Estimated by a model fitted to DFT

A Mo dopant on a Zr site next to a Nb dopant on a Zr site in monoclinic zirconium dioxide (space group #14) was studied in ML-estimated hybrid DFT (HSE06), where its pairing energy (Mo_{Zr}^0 + Nb_{Zr}^- ⇌ (Mo_{Zr}–Nb_{Zr})^-, positive = bound) equals 0.12 eV.

Within surrogate hybrid DFT (HSE06), a P dopant on a Sb site next to a H interstitial in gallium antimonide is found to have a pairing energy (P_{Sb}^0 + H_{i}^+ ⇌ (P_{Sb}–H_{i})^+, positive = bound) of 0.72 eV.

A Ga dopant on an Al site next to a La dopant on an Al site in alpha-aluminum oxide was studied in ML-hybrid DFT (HSE06), where its pairing energy (Ga_{Al}^0 + La_{Al}^0 ⇌ (Ga_{Al}–La_{Al})^0, positive = bound) equals 0.1 eV.

A Cu interstitial next to a H interstitial in zinc-blende boron nitride was studied in ML-predicted hybrid DFT (HSE06), where its pairing energy (Cu_{i}^+ + H_{i}^+ ⇌ (Cu_{i}–H_{i})^2+, positive = bound) equals -0.1 eV.

A P dopant on a Si site next to a Sn dopant on a C site in 4H-silicon carbide (space group #186) was studied in ML-predicted hybrid DFT (HSE06), where its pairing energy (P_{Si}^+ + Sn_{C}^0 ⇌ (P_{Si}–Sn_{C})^+, positive = bound) equals 0.54 eV.

A B dopant on a Hf site next to a W dopant on a Hf site in monoclinic hafnia (space group #14) was studied in ML-predicted hybrid DFT (HSE06), where its pairing energy (B_{Hf}^2- + W_{Hf}^- ⇌ (B_{Hf}–W_{Hf})^3-, positive = bound) equals 0.13 eV.

An In dopant on a Hf site next to an O vacancy in ordered Hf0.5Zr0.5O2 (space group #7) (atomically ordered alloy) was studied in ML-estimated hybrid DFT (HSE06), where its pairing energy (In_{Hf}^- + V_{O}^2+ ⇌ (In_{Hf}–V_{O})^+, positive = bound) equals 0.89 eV.

Al on Cu's site next to interstitial F in Cu2O (space group Pn-3m) was studied in ML-predicted hybrid DFT (HSE06), where its pairing energy (Al_{Cu}^0 + F_{i}^- ⇌ (Al_{Cu}–F_{i})^-, positive = bound) equals 0.47 eV.

Substitutional Si next to substitutional vanadium in cubic diamond (carbon) was studied in ML-predicted hybrid DFT (HSE06), where its pairing energy (Si_{C}^0 + vanadium_{C}^0 ⇌ (Si_{C}–vanadium_{C})^0, positive = bound) equals -1.35 eV.

Within estimated hybrid DFT (HSE06), a Mn interstitial next to an O interstitial in germanium is found to have a pairing energy (EF at the CBM, positive = bound) of 0.53 eV.

Within ML-hybrid DFT (HSE06), Te on Si's site next to interstitial Cr in diamond cubic Si (space group Fd-3m) is found to have a pairing energy (Te_{Si}^+ + Cr_{i}^+ ⇌ (Te_{Si}–Cr_{i})^2+, positive = bound) of 0.17 eV.

A Pd dopant on a Si site next to a Sn dopant on a Ge site in zinc-blende Si0.5Ge0.5 (atomically ordered alloy) was studied in ML-predicted hybrid DFT (HSE06), where its pairing energy (neutral pair from neutral constituents, positive = bound) equals 0.25 eV.

A La dopant on a Ga site next to a H interstitial in gallium nitride was studied in ML-predicted hybrid DFT (HSE06), where its pairing energy (La_{Ga}^0 + H_{i}^- ⇌ (La_{Ga}–H_{i})^-, positive = bound) equals 0.46 eV.

Within surrogate hybrid DFT (HSE06), B on In's site next to Be on In's site in zinc-blende InP (space group F-43m) is found to have a pairing energy (EF at the CBM, positive = bound) of -0.16 eV.

A N dopant on an O site next to a Nb dopant on a Ga site in β-gallium(III) oxide was studied in ML-predicted hybrid DFT (HSE06), where its pairing energy (EF at midgap, positive = bound) equals 1.05 eV.

An Al dopant on a Si site next to a Na dopant on a Si site in beta-silicon nitride was studied in ML-predicted hybrid DFT (HSE06), where its pairing energy (Al_{Si}^- + Na_{Si}^3- ⇌ (Al_{Si}–Na_{Si})^4-, positive = bound) equals -1.77 eV.

Within surrogate hybrid DFT (HSE06), an As vacancy next to a vanadium interstitial in cubic boron arsenide (space group #216) is found to have a pairing energy (V_{As}^0 + vanadium_{i}^+ ⇌ (V_{As}–vanadium_{i})^+, positive = bound) of 2.08 eV.

An O dopant on a Se site next to a Sn dopant on a W site in 2H-tungsten diselenide (space group #194) was studied in surrogate hybrid DFT (HSE06), where its pairing energy (O_{Se}^0 + Sn_{W}^- ⇌ (O_{Se}–Sn_{W})^-, positive = bound) equals 0.29 eV.

A S dopant on an O site next to a Fe interstitial in c-indium(III) oxide was studied in ML-estimated hybrid DFT (HSE06), where its pairing energy (S_{O}^0 + Fe_{i}^2+ ⇌ (S_{O}–Fe_{i})^2+, positive = bound) equals 0.22 eV.

Within estimated hybrid DFT (HSE06), Mg on Ca's site next to Ta on Ca's site in CaF2 (space group Fm-3m) is found to have a pairing energy (neutral pair from neutral constituents, positive = bound) of 0.23 eV.

A P dopant on an O site next to a Se dopant on an O site in low quartz (silica) was studied in surrogate hybrid DFT (HSE06), where its pairing energy (P_{O}^2+ + Se_{O}^+ ⇌ (P_{O}–Se_{O})^3+, positive = bound) equals 1.32 eV.

Within estimated hybrid DFT (HSE06), a F dopant on an O site next to a Ni interstitial in alpha-quartz germania (space group #152) is found to have a pairing energy (neutral pair from neutral constituents, positive = bound) of 0.86 eV.

An O dopant on a N site next to a Zr dopant on an Al site in aluminum nitride was studied in surrogate hybrid DFT (HSE06), where its pairing energy (O_{N}^+ + Zr_{Al}^+ ⇌ (O_{N}–Zr_{Al})^2+, positive = bound) equals -0.6 eV.

W on Ga's site next to a vacancy of Ga in zinc-blende GaP (space group F-43m) was studied in ML-hybrid DFT (HSE06), where its pairing energy (W_{Ga}^+ + V_{Ga}^3- ⇌ (W_{Ga}–V_{Ga})^2-, positive = bound) equals 1.28 eV.

Within ML-estimated hybrid DFT (HSE06), F on O's site next to Zr on Zn's site in wurtzite ZnO (space group P63mc) is found to have a pairing energy (neutral pair from neutral constituents, positive = bound) of -0.73 eV.

An Ag dopant on an In site next to an O self-interstitial in IGZO (space group #10) (atomically ordered alloy) was studied in estimated hybrid DFT (HSE06), where its pairing energy (EF at midgap, positive = bound) equals 0.64 eV.

Antisite Si on the Hf sublattice next to a Sn dopant on a Hf site in hafnium silicate (space group #141) was studied in surrogate hybrid DFT (HSE06), where its pairing energy (EF at the VBM, positive = bound) equals -0.06 eV.

A Te dopant on an O site next to a Na interstitial in bixbyite scandia was studied in ML-hybrid DFT (HSE06), where its pairing energy (Te_{O}^0 + Na_{i}^+ ⇌ (Te_{O}–Na_{i})^+, positive = bound) equals 0.32 eV.

Interstitial Be next to interstitial Mn in rhombohedral LaAlO3 (space group R-3c) was studied in ML-hybrid DFT (HSE06), where its pairing energy (EF at the VBM, positive = bound) equals -1.02 eV.

Within ML-hybrid DFT (HSE06), a Cl dopant on a Se site next to a Ga dopant on a Zn site in zinc selenide is found to have a pairing energy (EF at midgap, positive = bound) of -0.38 eV.